Machine-learning estimates, not calculations

estimated r²SCAN run on SiC (F-43m), S migration by the interstitial mechanism, 3C, charge -2 finished: migration barrier = 1.81 eV